A fitted model's guesses for real and hypothetical materials (not calculations):

When Cu2HgI3Br (Cm) is calculated with ML-r2SCAN+rVV10, the electron effective mass is 0.252 m0.

We ran ML-r2SCAN+U+rVV10 on Rb2CaU2TiCl16 (P2) and found that its electron effective mass is 26.0 m0.

When CsRb2Ca2Cl7 (I4/mmm) is calculated with ML-r2SCAN+rVV10, the electron effective mass is 0.47 m0.

When Ca8Cd2As2P3Br5 (R-3m) is calculated with ML-r2SCAN+rVV10, the electron effective mass is 0.43 m0.

When Pr2Mo3O12 (C2/c) is calculated with ML-DFT-r2SCAN, the electron effective mass is 3.8 m0.

We ran ML-DFT-r2SCAN on Sr4Al6O12(MoO4) (I-43m) and found that its electron effective mass is 1.00 m0.

When Ca9Zr5Sn4N18 (C2/m) is calculated with ML-r2SCAN+rVV10, the electron effective mass is 0.54 m0.

When Sc8Se7SO4 (R-3m) is calculated with ML-r2SCAN, over all directions, the electron effective mass is 0.93 m0.

We ran ML-DFT-r2SCAN on K(H2TeO3)(HTeO3) (P212121) and found that its electron effective mass is 2.07 m0.

We ran ML-r2SCAN+rVV10 on Sr3As14 (P21/c) and found that its electron effective mass is 0.76 m0.

We ran ML-r2SCAN+rVV10 on CuAg2H6C3N21O6 (Pc) and found that its electron effective mass is 23.0 m0.

When BaMg2Se3 (Pc) is calculated with ML-r2SCAN+rVV10, the electron effective mass is 0.49 m0.

We ran ML-r2SCAN+rVV10 on (Cs2H5)4(P4O12) (P-1) and found that its electron effective mass is 0.71 m0.

We ran ML-r2SCAN+rVV10 on Cs2TlSn2Br7 (I4/mmm) and found that its electron effective mass is 0.252 m0.

We ran ML-DFT-r2SCAN on calcium fluorosilicate (CaSiF6) (Fm-3m) and found that its electron effective mass is 0.62 m0.

When NaLiF2 (I-42d) is calculated with ML-r2SCAN+rVV10, the electron effective mass is 0.64 m0.

When LiCaYS3 (C2/m) is calculated with ML-DFT-r2SCAN, the electron effective mass is 0.44 m0.

When PH4Li2Be2F7 (Pnma) is calculated with ML-DFT-r2SCAN, the electron effective mass is 1.07 m0.

We ran ML-r2SCAN+U on Ba2In2Ni2PtO11 (P-3m1) and found that its electron effective mass is 3.8 m0.

We ran ML-r2SCAN+rVV10 on C28H34N4 (P-1) and found that its electron effective mass is 5.2 m0.

We ran ML-r2SCAN+rVV10 on NbH3O3PLi (P21/c) and found that its electron effective mass is 2.51 m0.

When RbAgP2S4 (C2) is calculated with ML-r2SCAN+rVV10, the electron effective mass is 0.99 m0.

We ran ML-DFT-r2SCAN on RuInGa2 (P-421m) and found that its electron effective mass is 0.88 m0.

We ran ML-DFT-r2SCAN on Ra2ZnMoO6 (Fm-3m) and found that its electron effective mass is 1.65 m0.

We ran ML-r2SCAN+rVV10 on PdTc2O8 (P-3) and found that its electron effective mass is 4.2 m0.

When Rb2VF6 (I4/mmm) is calculated with ML-DFT-r2SCAN, the electron effective mass is 19.9 m0.

When Ca3TeS2 (P-3m1) is calculated with ML-r2SCAN+rVV10, the electron effective mass is 0.41 m0.

When CsLi3I4 (Pm) is calculated with ML-r2SCAN+rVV10, the electron effective mass is 0.39 m0.

We ran ML-HSE06 with spin-orbit coupling where it matters, over all directions on Li6Ta6ZnCo2O22 (P-1) and found that its electron effective mass is 2.02 m0.

When Ca4SnSe4S (C2/m) is calculated with ML-HSE06 with spin-orbit coupling where it matters, over all directions, the electron effective mass is 0.41 m0.

When RaW2O4(PO4)2 (P21/c) is calculated with ML-DFT-r2SCAN, the electron effective mass is 6.7 m0.

When Ba8Fe2Ru2O13 (C2/m) is calculated with ML-r2SCAN+U, the electron effective mass is 6.7 m0.